1. La2InTaO7 (Imma): ML-r²SCAN (remark: without LO-TO splitting) highest-frequency Γ mode without LO–TO splitting 794 cm⁻¹
2. Na3WO6 (R-3): ML-r2SCAN+U (remark: without LO-TO splitting) highest-frequency Γ mode without LO–TO splitting 892 cm⁻¹
3. BeSeO4·5H2O (P-1): ML-r2SCAN+U+rVV10 (remark: without LO-TO splitting) highest-frequency Γ mode without LO–TO splitting 3709 cm⁻¹
4. CaCo(SeO4)2 (R-3): ML-r2SCAN+U (remark: without LO-TO splitting) highest-frequency Γ mode without LO–TO splitting 896 cm⁻¹
5. CdYSi2O7 (C2): ML-r2SCAN+U (remark: without LO-TO splitting) highest-frequency Γ mode without LO–TO splitting 1024 cm⁻¹
6. Zr5Sc5Ge6 (R-3m): ML-r²SCAN (remark: without LO-TO splitting) highest-frequency Γ mode without LO–TO splitting 284 cm⁻¹
7. RbGdW2O8 (C2/c): ML-r2SCAN+U (remark: without LO-TO splitting) highest-frequency Γ mode without LO–TO splitting 934 cm⁻¹
8. V8Ga21Co3Ru32 (P4/n): ML-r²SCAN (remark: without LO-TO splitting) highest-frequency Γ mode without LO–TO splitting 295 cm⁻¹
9. Ca6Mg4Np10O35 (C2/c): ML-r²SCAN (remark: without LO-TO splitting) highest-frequency Γ mode without LO–TO splitting 723 cm⁻¹
10. BaMg6Si2As2 (I4/mmm): ML-r²SCAN (remark: without LO-TO splitting) highest-frequency Γ mode without LO–TO splitting 345 cm⁻¹
11. Ba2AgO3 (P-1): ML-r²SCAN (remark: without LO-TO splitting) highest-frequency Γ mode without LO–TO splitting 494 cm⁻¹
12. Rb2NaTlF6 (Fm-3m): ML-r²SCAN (remark: without LO-TO splitting) highest-frequency Γ mode without LO–TO splitting 483 cm⁻¹
13. Cs2Ti12O25 (P1): ML-HSE (remark: without LO-TO splitting) highest-frequency Γ mode without LO–TO splitting 954 cm⁻¹
14. K3LiZr3S8 (I4/mmm): ML-r²SCAN (remark: without LO-TO splitting) highest-frequency Γ mode without LO–TO splitting 376 cm⁻¹
15. Zn3Si3HgGeP8 (I-42d): ML-r2SCANh (remark: without LO-TO splitting) highest-frequency Γ mode without LO–TO splitting 497 cm⁻¹
16. CaPtTe (I41md): ML-r²SCAN (remark: without LO-TO splitting) highest-frequency Γ mode without LO–TO splitting 211 cm⁻¹
17. AgInP2Se6 (P-31c): ML-r²SCAN (remark: without LO-TO splitting) highest-frequency Γ mode without LO–TO splitting 457 cm⁻¹
18. Nd3SnCrS7 (P63): ML-r²SCAN (remark: without LO-TO splitting) highest-frequency Γ mode without LO–TO splitting 374 cm⁻¹
19. BAsN (R-3c): ML-r2SCAN+rVV10 (remark: without LO-TO splitting) highest-frequency Γ mode without LO–TO splitting 1511 cm⁻¹
20. AgCu2TaS4 (P-42m): ML-r2SCANh (remark: without LO-TO splitting) highest-frequency Γ mode without LO–TO splitting 414 cm⁻¹
21. Zr10Si7Sn7O49 (P21/c): ML-r²SCAN (remark: without LO-TO splitting) highest-frequency Γ mode without LO–TO splitting 1010 cm⁻¹
22. RbUO3Cl (P21/m): ML-r²SCAN (remark: without LO-TO splitting) highest-frequency Γ mode without LO–TO splitting 845 cm⁻¹
23. K4Nb2OS10 (Pca21): ML-r2SCAN+U (remark: without LO-TO splitting) highest-frequency Γ mode without LO–TO splitting 737 cm⁻¹
24. KPr2CuS4 (Cmcm): ML-r²SCAN (remark: without LO-TO splitting) highest-frequency Γ mode without LO–TO splitting 320 cm⁻¹
25. NdZnGaPbO6 (Pc): ML-r2SCANh (remark: without LO-TO splitting) highest-frequency Γ mode without LO–TO splitting 641 cm⁻¹
26. Cs2TlCu2F7 (I4/mmm): ML-r²SCAN (remark: without LO-TO splitting) highest-frequency Γ mode without LO–TO splitting 431 cm⁻¹
27. Ba3ZrSn2O9 (P-3m1): ML-r²SCAN (remark: without LO-TO splitting) highest-frequency Γ mode without LO–TO splitting 776 cm⁻¹
28. Al3SbAs2 (Imm2): ML-r2SCAN+rVV10 (remark: without LO-TO splitting) highest-frequency Γ mode without LO–TO splitting 381 cm⁻¹
29. NaBiMo2W2Se10 (P4/n): ML-r²SCAN (remark: without LO-TO splitting) highest-frequency Γ mode without LO–TO splitting 320 cm⁻¹
30. ErIrGe2 (Immm): ML-r²SCAN (remark: without LO-TO splitting) highest-frequency Γ mode without LO–TO splitting 270 cm⁻¹
31. VCdSnIr4O12 (R-3m): ML-r2SCAN+U (remark: without LO-TO splitting) highest-frequency Γ mode without LO–TO splitting 713 cm⁻¹
32. Al3Bi2MoP2O15 (P-1): ML-HSE (remark: without LO-TO splitting) highest-frequency Γ mode without LO–TO splitting 1095 cm⁻¹